Predictions of a model fitted to DFT (not first-principles results):

* NaCrF4 (P21/c): ML-r2SCAN+U and HSE06 largest ω_LO among the polar modes 693 1/cm
* Mg2NI (R-3m, #166): ML-r2SCAN and r2SCAN+rVV10 largest ω_LO among the polar modes 598 1/cm